Compound & Symmetry & System & Theory & Energy to exchange two nearby atoms [eV] \\
\hline
Al2SiO5 & P-1 & Al and Si on each other's sites, charge: 0 & ML-DFT (r2SCAN) & 1.59 \\
Mn$_2$Si & Pnma & Mn_Si–Si_Mn double antisite, charge: 0 & ML-DFT (r2SCAN) & 1.99 \\
SrCaSn$_2$O$_6$ & P2$_1$/c & Ca_Sn–Sn_Ca double antisite, charge: 0 & ML-DFT (r2SCAN) & 1.97 \\
Al4SbP3 & Pmm2 & P and Sb on each other's sites, charge: 0 & ML-r²SCAN+rVV10 & -0.32 \\
Ni$_2$Ge (dinickel germanide) & Pnma & Ge_Ni–Ni_Ge double antisite, charge: 0 & ML-DFT (r2SCAN) & 2.18 \\
Sm5Ru2 & C2/c & Sm and Ru on each other's sites, charge: 0 & ML-DFT (r2SCAN) & 3.21 \\
Co$_3$Ga$_2$ & Pnma & Co_Ga–Ga_Co double antisite, charge: 0 & ML-DFT (r2SCAN) & 0.49 \\
Os$_3$FeC & Pm$\bar{3}$m & Fe_Os–Os_Fe double antisite, charge: 0 & ML-DFT (r2SCAN) & 0.31 \\
ordered Cd$_{0.8}$Mg$_{0.2}$Te & R3m & Cd_Mg–Mg_Cd double antisite, charge: 0 & ML-r²SCAN+rVV10 & -0.07 \\
NaSi$_2$As$_3$ & P4$_2$/nmc & Na_Si–Si_Na double antisite, charge: 0 & ML-DFT (r2SCAN) & 2.12 \\
Ca3B7C11 & Amm2 & B and C on each other's sites, charge: 0 & ML-DFT (r2SCAN) & 0.89 \\
EuPdAs & P6$_3$/mmc & Eu_Pd–Pd_Eu double antisite, charge: 0 & ML-DFT (r2SCAN) & 4.33 \\
ZrSi & Cmcm & Zr and Si on each other's sites, charge: 0 & ML-DFT (r2SCAN) & 5.77 \\
La$_3$AlRhAs$_7$ & P6$_3$ & Al_Rh–Rh_Al double antisite, charge: 0 & ML-DFT (r2SCAN) & 1.40 \\
NbIr & Pmma & Ir_Nb–Nb_Ir double antisite, charge: 0 & ML-DFT (r2SCAN) & 1.44 \\
ordered Ga$_{0.25}$Al$_{0.75}$Sb & P$\bar{4}$3m & Al_Ga–Ga_Al double antisite, charge: 0 & ML-r²SCAN+rVV10 & -0.05 \\
Ti6AlSi & P-6m2 & Ti and Al on each other's sites, charge: 0 & ML-DFT (r2SCAN) & 0.85 \\
Ir$_2$PtZn & Fm$\bar{3}$m & Zn_Pt–Pt_Zn double antisite, charge: 0 & ML-DFT (r2SCAN) & 0.16 \\
Pr3AlAs4O16 & I-4c2 & As and Pr on each other's sites, charge: 0 & ML-DFT (r2SCAN) & 4.73 \\
SrY$_3$Ge$_4$ & Pmmn & Sr_Y–Y_Sr double antisite, charge: 0 & ML-DFT (r2SCAN) & 0.42 \\
Zn$_9$Ga$_2$Ir & P4/mmm & Ir_Zn–Zn_Ir double antisite, charge: 0 & ML-DFT (r2SCAN) & 0.25 \\
Ba$_2$EuNbO$_6$ & P$\bar{3}$1m & Eu_Ba–Ba_Eu double antisite, charge: 0 & ML-DFT (r2SCAN) & 1.72 \\
MgCaPdF$_6$ & R$\bar{3}$m & Mg_Ca–Ca_Mg double antisite, charge: 0 & ML-DFT (r2SCAN) & 0.81 \\
Cu$_2$LaSc & P4/mmm & La–Sc exchange defect, charge: 0 & ML-DFT (r2SCAN) & 0.56 \\